Surrogate-model predictions for possibly hypothetical materials (not first-principles results)

ML-r2SCAN+rVV10 predicts that amorphous In0.89Si0.11O1.555 (remark: a learned potential made the glass) has a density of 6.4 g/cm³.
ML-r2SCAN+rVV10 gives amorphous Ag40W15Se45 (remark: a learned potential made the glass) a density of 8.0 g/cm³.